formula; space group; system; functional; remark; result
Cu9Pd2PtRh; P2/m; -; ML-DFT (r2SCAN); -; estimated band gap 0.00 eV
CaMoO4(001) (scheelite type)/Na(110) interface; -; -; ML-r2SCAN+rVV10 with HSE06 band edges; -; electron barrier 0.23 eV
monoclinic Ni2RhSb2; P21/m, monoclinic; -; ML-DFT (r2SCAN); -; energy of formation -0.27 eV per atom
hexagonal PuTa2Ru3; P-6, hexagonal; -; ML-r2SCAN+rVV10; -; bulk modulus 210 GPa
triclinic Pb3In4O12; P-1, triclinic; In interstitial (In_i); ML-DD-RSH-CAM; further charges may be stable; transition level above valence band (+1/0) 2.25 eV
film of TiZr on a-ZrO2; -; -; ML-DFT (r2SCAN); "a learned potential made the glass; this method failed a lab check"; effective work function 3.73 eV
triclinic Au2SiS3; P-1, triclinic; (1 0 -2) face; ML-DFT (r2SCAN); -; surface energy 0.15 J/m²
Pt2Sn3 on Ga2AsP(001); -; -; ML-r2SCAN with HSE06 band edges; this method failed a lab check; electron barrier 1.21 eV
Zr6Al11Ga3Cu10; P2/m; -; ML-DFT (r2SCAN); -; shear modulus 82 GPa
trigonal ZnReCl6; P-31c, trigonal; (10-12) face; ML-r2SCAN+rVV10; -; surface energy 0.25 J/m²
In0.3125Al0.6875P/In0.3125Ga0.6875P heterojunction, strained to GaAs (001); -; -; ML-HSE06 with spin–orbit coupling; this method failed a lab check; electron barrier from the first layer into the second 0.24 eV
BaBO3; R-3c; (10-14) surface; ML-r2SCAN+rVV10; -; surface energy 0.48 J/m²
amorphous Zr46Al26Cu28; -; -; ML-DFT (r2SCAN); a learned potential made the glass; density 6.14 g/cm³
tetragonal Cs4SiS4; P42/nmc, tetragonal; -; ML-r2SCAN+rVV10; without LO-TO splitting; top optical phonon 502 cm⁻¹
CdTh(AsO4)2; Pc; -; ML-DFT (r2SCAN); -; estimated band gap 3.89 eV
orthorhombic S3H7SbNiO7; P212121, orthorhombic; -; ML-r2SCAN+U+rVV10; -; estimated band gap 3.22 eV
KTa0.75Nb0.25O3/KNbO3 heterojunction, strained to Ba0.5Sr0.5TiO3 (001); -; -; an ML model of a dielectric-dependent hybrid with spin–orbit coupling; this method failed a lab check; hole barrier from the first layer into the second -0.16 eV
a-La0.55Si0.36Sc0.05Al0.04O1.68; -; -; an ML model of a learned potential; -; density 4.88 g/cm³
orthorhombic Ta2MoO8; Cmcm, orthorhombic; neutral O vacancy (V_O), O-rich chemical potentials; ML-DFT (r2SCAN); -; defect formation energy 3.36 eV
monoclinic ordered CsSr0.5Ca0.5Br3; P21/c, monoclinic; Br vacancy diffusion, ion charge: -1, path: the easiest; ML-r2SCAN on a learned potential's paths; -; migration barrier 0.30 eV
amorphous SiO2/HfO2 gate stack with 75% Al–25% Na oxide dipole layer; -; -; ML-DFT (r2SCAN); "a learned potential made the glass; this method failed a lab check; the HfO2 is largely crystalline"; threshold shift -0.460 V
a-Si0.79Sr0.21O1.79; -; -; ML-hybrid DFT (HSE06); a learned potential made the glass; estimated gap with tail states 5.42 eV
La5Si3 on AlAs(001); -; -; ML-r2SCAN with HSE06 band edges; this method failed a lab check; electron barrier 0.44 eV
La; P63/mmc; dilute Ti solute; ML-DFT (r2SCAN); -; heat of solution from its element 0.84 eV